Estimates for ideal, clean interfaces

Task: estimate the surrogate r²SCAN+rVV10 result for P213 PdGa(111) on Pm-3n V3Sn(111).
Answer: work of separation 4.3 J m-2